Estimates for ideal, clean interfaces

According to ML-estimated r2SCAN+rVV10, an I-42d ZnSnP2(100)/Fm-3m CeO2(110) junction has a work of separation of 0.73 J/m².
According to ML-estimated r2SCAN+rVV10, P6322 Ni3N(0001) on Fm-3m ZrC(100) has a work of separation of 3.39 J/m².
According to ML-estimated r2SCAN+rVV10, a P4/mmm SrNb4O6(001)/F-43m GaAs(100) junction (remark: this method failed a lab check: work of separation) has a work of separation of 1.42 J/m².
At the ML-estimated r2SCAN+rVV10 level, a Fdd2 Y3Ge5(010)/Fd-3m Bi2Ir2O7(100) junction shows a work of separation of 2.59 J/m².
According to ML-estimated r2SCAN+rVV10, a Pm-3m ScRh3(100)/Fm-3m CaS(100) junction (remark: this method failed a lab check: work of separation) has a work of separation of 1.86 J/m².
According to ML-estimated r2SCAN+rVV10, a Pa-3 PtP2(100)/Pm-3m CsCl(100) junction has a work of separation of 0.61 J/m².
According to ML-estimated r2SCAN+rVV10, a P63mc InN(0001)A/R-3m RbLuSe2(0001) junction has a work of separation of 0.34 J/m².
According to ML-estimated r2SCAN+rVV10, the delafossite-structured PdCoO2(01−12)–Cu(111) interface (remark: this method has passed no lab check, and failed one on pairs that react) has a work of separation of 2.13 J/m².
According to ML-estimated r2SCAN+rVV10, a C2/m CuAl(11-2)/Pm-3m YZn(110) junction has a work of separation of 2.79 J/m².
According to ML-estimated r2SCAN+rVV10, a Pm-3m CsCl(110)/P-4m2 InGaP2(100) [zincblende (110)] junction has a work of separation of 0.42 J/m².
At the ML-estimated r2SCAN+rVV10 level, a Pm-3m BaMoO3(110)/P21/m In6S7(100) junction (remark: this method failed a lab check: work of separation) shows a work of separation of 1.3 J/m².
According to ML-estimated r2SCAN+rVV10, P4/mmm NbRu(101) on P42/nmc HfO2(100) (remark: this method failed a lab check: work of separation) has a work of separation of 2.29 J/m².
At the ML-estimated r2SCAN+rVV10 level, a R-3c TeO3(01-12)/R-3m Ba2PCl(0001) junction shows a work of separation of 1.83 J/m².
At the ML-estimated r2SCAN+rVV10 level, a P4/mmm MnGa(001)/P6/mmm TiB2(10-12) junction shows a work of separation of 4.61 J/m².
According to ML-estimated r2SCAN+rVV10, a P42/mnm V8N(110)/Fdd2 Ba3P4(110) junction (remark: this method failed a lab check: work of separation) has a work of separation of 2.77 J/m².
According to ML-estimated r2SCAN+rVV10, the Si-terminated A15-structured Mo3Si(110)–Pt(111) interface (remark: this method has passed no lab check, and failed one on pairs that react) has a work of separation of 4.63 J/m².
At the ML-estimated r2SCAN+rVV10 level, a P4/mbm Nb3B2(100)/I-42d AgGaTe2(101) junction (remark: this method failed a lab check: work of separation) shows a work of separation of 2.44 J/m².
According to ML-estimated r2SCAN+rVV10, a Pm-3m TiIr3(110)/Fm-3m Pt(111) junction has a work of separation of 4.68 J/m².
At the ML-estimated r2SCAN+rVV10 level, P63/mmc Re(10-10) on Fm-3m TaN(100) shows a work of separation of 3.78 J/m².
According to ML-estimated r2SCAN+rVV10, a P6/mmm LaCu2(10-11)/P4/mmm MnPd(110) junction has a work of separation of 2.58 J/m².
At the ML-estimated r2SCAN+rVV10 level, P63/mmc Be(0001) on R-3m MgCN2(01-12) (remark: this method failed a lab check: work of separation) shows a work of separation of 0.48 J/m².
According to ML-estimated r2SCAN+rVV10, TiAl(101) on ZrN(110) (rock salt structure) (remark: this method has passed no lab check, and failed one on pairs that react) has a work of separation of 3.27 J/m².
At the ML-estimated r2SCAN+rVV10 level, an I4/mmm Pt2Si(100)/Cmcm Sr3Sn2O7(100) junction (remark: this method failed a lab check: work of separation) shows a work of separation of 1.17 J/m².
At the ML-estimated r2SCAN+rVV10 level, Ta(110) on SrF2(110) (fluorite structure) (remark: this method failed a lab check: a work of adhesion's change between two substrates) shows a work of separation of 0.75 J/m².